Properties predicted by machine learning for possibly hypothetical materials (not calculations)

ML-r²SCAN+rVV10 run on a-TeO2-TiO2 (molar ratio 58:42) (remark: a learned potential made the glass) finished: formation energy per atom = -2.0 eV atom⁻¹
ML-r²SCAN+rVV10 run on amorphous Ge52Te48 (remark: a learned potential made the glass) finished: formation energy per atom = 0.1 eV atom⁻¹
ML-r²SCAN+rVV10 run on a-Ta2O5–Al2O3 (78 mol% Ta2O5, 22 mol% Al2O3) (remark: a learned potential made the glass) finished: formation energy per atom = -3.1 eV atom⁻¹
ML-r²SCAN+rVV10 run on a-SiO2–Sc2O3–K2O (88.9 mol% SiO2, 6.7 mol% Sc2O3, 4.4 mol% K2O) (remark: a learned potential made the glass) finished: formation energy per atom = -3.0 eV atom⁻¹
ML-r²SCAN+rVV10 run on a-La2O3–SrO (68.1 mol% La2O3, 31.9 mol% SrO) (remark: a learned potential made the glass) finished: formation energy per atom = -3.5 eV atom⁻¹
ML-r²SCAN+rVV10 run on a-Al19As31Te12Se38 (at.%) (remark: a learned potential made the glass) finished: formation energy per atom = -0.3 eV atom⁻¹
ML-r²SCAN+rVV10 run on a-Si31Se69 (at.%) (remark: a learned potential made the glass) finished: formation energy per atom = -0.4 eV atom⁻¹
ML-r²SCAN+rVV10 run on a-Al2O3–ZrO2–Lu2O3–SiO2 (80.7 mol% Al2O3, 12.8 mol% ZrO2, 2.8 mol% Lu2O3, 3.7 mol% SiO2) (remark: a learned potential made the glass) finished: formation energy per atom = -3.3 eV atom⁻¹
ML-r²SCAN+rVV10 run on amorphous In62Ga25W13 oxide (remark: a learned potential made the glass) finished: formation energy per atom = -1.9 eV atom⁻¹
ML-r²SCAN+rVV10 run on a-La2O3–SiO2–HfO2 (35.1 mol% La2O3, 48.6 mol% SiO2, 16.2 mol% HfO2) (remark: a learned potential made the glass) finished: formation energy per atom = -3.5 eV atom⁻¹
ML-r²SCAN+rVV10 run on a-SnO2–WO3–GeO2 (38 mol% SnO2, 38 mol% WO3, 24 mol% GeO2) (remark: a learned potential made the glass) finished: formation energy per atom = -1.9 eV atom⁻¹
ML-r²SCAN+rVV10 run on a-Ag31Ge9Te60 (at.%) (remark: a learned potential made the glass) finished: formation energy per atom = 0.0 eV atom⁻¹
ML-r²SCAN+rVV10 run on a-B2O3–Ga2O3–SnO2–In2O3 (22.6 mol% B2O3, 21.8 mol% Ga2O3, 38.7 mol% SnO2, 16.9 mol% In2O3) (remark: a learned potential made the glass) finished: formation energy per atom = -2.0 eV atom⁻¹
ML-r²SCAN+rVV10 run on a-Al2O3–TiO2–HfO2–ZrO2 (30.7 mol% Al2O3, 27.5 mol% TiO2, 27.5 mol% HfO2, 14.4 mol% ZrO2) (remark: a learned potential made the glass) finished: formation energy per atom = -3.4 eV atom⁻¹
ML-r²SCAN+rVV10 run on a-HfO2–BaO (92 mol% HfO2, 8 mol% BaO) (remark: a learned potential made the glass) finished: formation energy per atom = -3.7 eV atom⁻¹
ML-r²SCAN+rVV10 run on amorphous Zn70Ga22In8 oxide (remark: a learned potential made the glass) finished: formation energy per atom = -1.7 eV atom⁻¹
ML-r²SCAN+rVV10 run on amorphous Hf39Ta39Al22 oxide (remark: a learned potential made the glass) finished: formation energy per atom = -3.3 eV atom⁻¹
ML-r²SCAN+rVV10 run on a-Al2O3–SiO2–ZrO2 (60 mol% Al2O3, 25.6 mol% SiO2, 14.4 mol% ZrO2) (remark: a learned potential made the glass) finished: formation energy per atom = -3.2 eV atom⁻¹
ML-r²SCAN+rVV10 run on amorphous Ta38W37Ge16Ti9 oxide (remark: a learned potential made the glass) finished: formation energy per atom = -2.5 eV atom⁻¹
ML-r²SCAN+rVV10 run on a-La2O3–Al2O3–ZrO2–BaO (69 mol% La2O3, 8 mol% Al2O3, 14.2 mol% ZrO2, 8.8 mol% BaO) (remark: a learned potential made the glass) finished: formation energy per atom = -3.6 eV atom⁻¹
ML-r²SCAN+rVV10 run on amorphous Si62Zr26Al12 oxide (remark: a learned potential made the glass) finished: formation energy per atom = -3.1 eV atom⁻¹
ML-r²SCAN+rVV10 run on amorphous Sb19Ge10Te71 (remark: a learned potential made the glass) finished: formation energy per atom = 0.0 eV atom⁻¹
ML-r2SCAN meta-GGA run on amorphous Co64Y27Cu9 (remark: a learned potential made the glass) finished: formation energy per atom = 0.0 eV atom⁻¹
ML-r²SCAN+rVV10 run on a-B0.7H0.3 (mass density 2.136 g cm⁻³) (remark: a learned potential made the glass) finished: formation energy per atom = 0.2 eV atom⁻¹
ML-r²SCAN+rVV10 run on amorphous Hf63Mg21Al16 oxide (remark: a learned potential made the glass) finished: formation energy per atom = -3.5 eV atom⁻¹
ML-r2SCAN meta-GGA run on amorphous Ti75Cu25 (remark: a learned potential made the glass) finished: formation energy per atom = 0.0 eV atom⁻¹
ML-r²SCAN+rVV10 run on amorphous Te44Y42Zn14 oxide (remark: a learned potential made the glass) finished: formation energy per atom = -2.3 eV atom⁻¹
ML-r²SCAN+rVV10 run on a-In2O3–Al2O3–GeO2 (28.5 mol% In2O3, 25.4 mol% Al2O3, 46.2 mol% GeO2) (remark: a learned potential made the glass) finished: formation energy per atom = -2.2 eV atom⁻¹
ML-r²SCAN+rVV10 run on a-Al2O3–B2O3–P2O5–SiO2 (70.5 mol% Al2O3, 12.4 mol% B2O3, 7.6 mol% P2O5, 9.5 mol% SiO2) (remark: a learned potential made the glass) finished: formation energy per atom = -3.0 eV atom⁻¹
ML-r²SCAN+rVV10 run on a-Ge52Sb4Se44 (at.%) (remark: a learned potential made the glass) finished: formation energy per atom = -0.1 eV atom⁻¹
ML-r²SCAN+rVV10 run on amorphous Ti39Zr22Ta21Fe18 oxide (remark: a learned potential made the glass) finished: formation energy per atom = -3.2 eV atom⁻¹
ML-r²SCAN+rVV10 run on amorphous Ti68Hf24Zr8 oxide (remark: a learned potential made the glass) finished: formation energy per atom = -3.4 eV atom⁻¹